Surrogate-model predictions

formula; case; functional; binding energy (positive if they attract) (N_O(+4) + v_Hf(0) → N_O–v_Hf(+4)) [eV]
monoclinic HfO2; vacancy–nitrogen complex (V_Hf–N_O); estimated HSE06 hybrid DFT; 4.93